# Properties predicted by machine learning (not first-principles results)

| Compound | Symmetry | System | Theory | Remark | Result |
|---|---|---|---|---|---|
| orthorhombic Cu$_3$Sn (001)/hexagonal Co (0001) stack | - | - | ML-r2SCAN+rVV10 | this method failed a lab check | work of separation 2.95 J/m² |
| Fr$_2$PoBr$_6$(111) | Fm$\bar{3}$m | from the bulk band edges | ML-r2SCAN+rVV10 | - | ionization energy 6.40 eV |
| In$_5$CoCa | P4/mmm | - | ML-r²SCAN | - | plasma frequency 3.97 eV |
| Y4AuBiSe2 | Fd-3m | - | ML-r2SCAN+rVV10 | - | bulk modulus 74 GPa |
| CaNiIn | Pnma | neutral Ni vacancy, Ni-rich | ML-r²SCAN | - | formation energy 0.45 eV |
| amorphous Ba52Si20Zn19P9 oxide | - | - | ML-r²SCAN | a learned potential made the glass | static dielectric constant 12.5 |
| NiSi | R$\bar{3}$m | - | ML-r2SCAN, quasi-harmonic to first order | - | mean linear thermal expansion at 300 K by r2SCAN 10.3 10⁻⁶/K |
| Pb$_3$Gd$_3$Ca$_3$O$_{11}$(10$\bar{1}$1) | P$\bar{6}$ | - | ML-r2SCAN+rVV10 | - | surface energy 0.92 J/m² |
| crystalline WZr deposited on amorphous Al$_2$O$_3$ | - | - | ML-r²SCAN | a learned potential made the glass; this method failed a lab check | effective work function 3.77 eV |
| monolayer PbI2 on CuZn(110) | - | - | ML-r2SCAN+rVV10 with HSE06 band edges | this method failed a lab check | electron barrier 0.25 eV |
| GaCoRu$_3$Ge$_3$(02$\bar{2}$1) | R3 | - | ML-r²SCAN | - | surface energy 1.85 J/m² |
| GeO$_2$ | Pbca | Rh substituting for Ge | ML-r2SCAN with HSE06 band edges | further charges may be stable | transition level above valence band (0/-1) 2.74 eV |
| cubic NiAl (110)/cubic ScN (100) interface | - | - | ML-r2SCAN+rVV10 with HSE06 band edges | this method failed a lab check | electron barrier -0.02 eV |
| single-layer GeS in contact with IrO$_2$ (110) | - | - | ML-r2SCAN+rVV10 with HSE06 band edges | this method failed a lab check | electron barrier 1.40 eV |
| CdAu2O4 | I41/a | - | ML-B3LYP | without LO-TO splitting | highest zone-center phonon 666 cm⁻¹ |
| amorphous Te29Sb5Ga66 | - | - | ML-r2SCAN+D3 | a learned potential made the glass | predicted gap without tail states 1.36 eV |
| amorphous Si0.7Ga0.3O1.13N0.48 on Si3Ge | - | - | ML-r2SCAN with hybrid band edges | a learned potential made the glass; this method failed a lab check | electron barrier 1.76 eV |
| glassy (Bi$_2$O$_3$)$_{0.59}$(La$_2$O$_3$)$_{0.41}$ | - | - | ML-r2SCAN+rVV10 | a learned potential made the glass | density 7.31 g/cm³ |
| SrGaH5 | Pnma | - | ML-r²SCAN | - | shear modulus 16.0 GPa |
| TlSCN | Pbcm | interstitial N | ML-r2SCAN with HSE06 band edges | further charges may be stable | transition level above valence band (+1/0) 0.74 eV |
| Co$_2$Fe$_2$In$_3$Al | I4/mmm | - | ML-r²SCAN | - | predicted band gap 0.00 eV |
| Ga3PSe3 | Cmc21 | - | ML-r2SCAN+rVV10 | - | formation energy -0.62 eV per atom |
| Mg2CdGeTe4 | I-4 | (101) surface | ML-r2SCAN+rVV10 | - | surface energy 0.36 J/m² |
| Cu$_2$Li(015) | Immm | - | ML-r²SCAN | - | work function 3.58 eV |